LiYP2O7 [P21, no. 4]; ML-r2SCAN+U and HSE06; optical dielectric constant 2.47
interface of ZnCdSe (Zn content 37.5%) with InAlAs (In content 31.25%) grown on GaSb(001); ML-HSE06 with spin–orbit coupling (remark: this method failed a lab check); Ev(Zn0.375Cd0.625Se) - Ev(In0.3125Al0.6875As) -0.63 eV
SrZnGa2S5 [R-3c], (10-10) surface; ML-r2SCAN+rVV10; VBM depth below vacuum 5.84 eV
amorphous SiO2/HfO2 with an oxide layer of 75% Cs and 25% Nb; ML-r²SCAN (remark: a learned potential made the glass; this method failed a lab check; the HfO2 is largely crystalline); threshold voltage shift ΔVth -1.732 V
RaSc2O4 [Pnma, no. 62], calculated at 300 K; ML-r²SCAN; phonon thermal conductivity of the isotopically pure crystal 5.1 W m⁻¹ K⁻¹
Mg0.25Zn0.75O/Al0.5Ga0.5N on GaN(0001); ML-HSE06 with spin–orbit coupling (remark: this method failed a lab check); Ev(Mg0.25Zn0.75O) - Ev(Al0.5Ga0.5N) 0.21 eV
manganese [P4132, no. 213], P at infinite dilution; ML-r²SCAN; enthalpy of dissolution of the solute from its elemental form -0.96 eV
Ti3Ta on amorphous ZrO2; ML-r²SCAN (remark: a learned potential made the glass); W_sep (unrelaxed) 4.53 J m⁻²
alluaudite-type NaCdIn2(PO4)3; ML-r²SCAN; electron effective mass 0.45 m_e
TlSc13Te20 [C2/m, no. 12]; ML-r2SCAN+rVV10; low-frequency dielectric constant 25.2
BaAlS2O7 [Pc, no. 7]; ML-HSE06; optical dielectric constant 2.68
Ga2GeS [P1]; ML-DD-RSH-CAM with spin-orbit coupling; estimated bandgap energy 1.48 eV